Output of a DFT surrogate for real and hypothetical materials.

## Sr2SnS4 (Pnma), neutral S vacancy, S-rich
ML-r2SCAN meta-GGA results
defect formation energy: 2.00 eV

## Ag3TaMgCaO6 (P3_112, no. 151)
ML-r2SCAN meta-GGA results
static permittivity: 11.8

## CoC (P-3m1), (0001) surface
ML-r2SCAN meta-GGA results
work function: 4.91 eV

## glassy Se0.8Si0.12S0.08
ML-r²SCAN+D3 results
remark: a learned potential made the glass
formation energy: -0.09 eV/atom

## CdHfB2O6 (Ama2, no. 40)
ML-r2SCAN meta-GGA results
electronic permittivity: 3.49

## BaMoO3(110)/ZnSe2(110)
ML-r²SCAN+rVV10 results
remark: this method failed a lab check
work of separation: 1.41 J/m²

## Ti4Al9In3 (P2/m)
ML-r2SCAN meta-GGA results
bulk modulus: 103 GPa

## Sn3CuSr (Cmmm, no. 65)
ML-r2SCAN meta-GGA results
estimated band gap: 0.00 eV

## boron disulfide (BS2) (P2_1/c, no. 14)
ML-r²SCAN and r²SCAN+rVV10 results
static permittivity: 4.44

## BaHfN2(001)/Rb2PtCl6(110)
ML-r²SCAN+rVV10 results
remark: this method failed a lab check
work of separation: 0.68 J/m²

## Zr2Ge3 (C222_1, no. 20), migration of the Zr vacancy, path: the easiest
ML-r²SCAN on a learned potential's paths results
migration barrier: 2.22 eV

## a-SiO2/a-HfO2 (oxide layer: 75% La + 25% P)
ML-r2SCAN meta-GGA results
remark: a learned potential made the glass; this method failed a lab check; the HfO2 is largely crystalline
threshold shift: -0.558 V